Machine-learning estimates, not calculations

Calculations on the Ni3Si(110) [Pm-3m]/AgCuS(010) [Cmcm] interface with ML-estimated r2SCAN+rVV10 (remark: this method failed a lab check: work of separation) yield a work of separation per unit area of 2.7 J m⁻².